Surrogate-model predictions

{"formula": "P-3m1 ZrTe2(0001) on Fm-3m Pb(111)", "xc": "ML-r2SCAN+rVV10", "work of separation per unit area [J m-2]": 0.6}
{"formula": "W5Si3(110) [I4/mcm] on a Nb(110) [Im-3m] substrate", "xc": "ML-r2SCAN+rVV10", "work of separation per unit area [J m-2]": 4.7}
{"formula": "Ti5Si3(10-11) [P6_3/mcm] on a SrMg2Sb2(10-11) [P-3m1] substrate", "xc": "ML-r2SCAN+rVV10", "remark": "this method failed a lab check: work of separation", "work of separation per unit area [J m-2]": 1.6}
{"formula": "In(101)/B-terminated ZrB2(0001) (aluminium diboride type) interface", "xc": "ML-r2SCAN+rVV10", "remark": "this method has passed no lab check, and failed one on pairs that react", "interface separation energy [J m-2]": 2.4}
{"formula": "Cu3Ge(100) [Pmmn] on a Co(0001) [P6_3/mmc] substrate", "xc": "ML-r2SCAN+rVV10", "work of separation per unit area [J m-2]": 3.4}
{"formula": "Os(0001) [P6_3/mmc] on a Pm(0001) [P6_3/mmc] substrate", "xc": "ML-r2SCAN+rVV10", "work of separation per unit area [J m-2]": 3.9}
{"formula": "YB12(111) [Fm-3m] on a Ge2ON2(010) [Cmc2_1] substrate", "xc": "ML-r2SCAN+rVV10", "remark": "this method failed a lab check: work of separation", "work of separation per unit area [J m-2]": 3}
{"formula": "InSe(0001) [R3m] on a CaMg2Bi2(0001) [P-3m1] substrate", "xc": "ML-r2SCAN+rVV10", "work of separation per unit area [J m-2]": 0.3}
{"formula": "Ta4AlC3(0001) [P6_3/mmc] on a NbSi2(10-10) [P6_222] substrate", "xc": "ML-r2SCAN+rVV10", "work of separation per unit area [J m-2]": 4.1}
{"formula": "ScTaO4(110) [P2/c] on an Ar(100) [Fm-3m] substrate", "xc": "ML-r2SCAN+rVV10", "work of separation per unit area [J m-2]": 0.2}
{"formula": "Mo2GaC(10-12) [P6_3/mmc] on a CaCrO4(100) [I4_1/amd] substrate", "xc": "ML-r2SCAN+rVV10", "remark": "this method failed a lab check: work of separation", "work of separation per unit area [J m-2]": 1.4}
{"formula": "AuSn(0001) [P6_3/mmc] on an OsP2(010) [Pnnm] substrate", "xc": "ML-r2SCAN+rVV10", "remark": "this method failed a lab check: work of separation", "work of separation per unit area [J m-2]": 1.8}
{"formula": "Pmn21 TaIrTe4(001) on C2221 Y3TaO7(110)", "xc": "ML-r2SCAN+rVV10", "remark": "this method failed a lab check: work of separation", "work of separation per unit area [J m-2]": 0.5}
{"formula": "P4/mmm MnPd(101) on Fm-3m RbBr(110)", "xc": "ML-r2SCAN+rVV10", "remark": "this method failed a lab check: work of separation", "work of separation per unit area [J m-2]": 0.7}
{"formula": "NbIr(101) [P4/mmm] on a Nb3Sn(111) [Pm-3n] substrate", "xc": "ML-r2SCAN+rVV10", "work of separation per unit area [J m-2]": 4}
{"formula": "Pnma PdGe(101) on Pm-3m YbIn(111)", "xc": "ML-r2SCAN+rVV10", "work of separation per unit area [J m-2]": 2.3}
{"formula": "TiSi2(111) [Fddd] on a BaCl2(100) [Pnma] substrate", "xc": "ML-r2SCAN+rVV10", "remark": "this method failed a lab check: work of separation", "work of separation per unit area [J m-2]": 0.3}
{"formula": "NbPd3(001) [I4/mmm] on an YB6(110) [Pm-3m] substrate", "xc": "ML-r2SCAN+rVV10", "work of separation per unit area [J m-2]": 4}
{"formula": "Rb2HgO2(001) [I4/mmm] on a Cu2CdSnS4(001) [I-42m] substrate", "xc": "ML-r2SCAN+rVV10", "work of separation per unit area [J m-2]": 0.3}
{"formula": "Ag3AsS4(010) [Pmn2_1] on a CsN3(100) [I4/mcm] substrate", "xc": "ML-r2SCAN+rVV10", "work of separation per unit area [J m-2]": 0.4}
{"formula": "Ba3MgNb2O9(10-12) [P-3m1] on a KZnF3(110) [Pm-3m] substrate", "xc": "ML-r2SCAN+rVV10", "work of separation per unit area [J m-2]": 2.2}
{"formula": "VTc(111) [Pm-3m] on a Ca2PI(0001) [R-3m] substrate", "xc": "ML-r2SCAN+rVV10", "remark": "this method failed a lab check: work of separation", "work of separation per unit area [J m-2]": 0.8}
{"formula": "Pm-3m TiIr3(100) on P63/mmc Ru(10-11)", "xc": "ML-r2SCAN+rVV10", "work of separation per unit area [J m-2]": 5.7}
{"formula": "Pd3S(001) [Cmcm] on a Cu3Au(111) [Pm-3m] substrate", "xc": "ML-r2SCAN+rVV10", "work of separation per unit area [J m-2]": 2.3}